Estimated by a model fitted to DFT

According to ML-predicted HSE06, Ga on Ge's site next to interstitial C in diamond-cubic Ge (Fd-3m) has a pairing energy for Fermi level in the middle of the gap (energy cost of separating the pair) of 0.5 eV.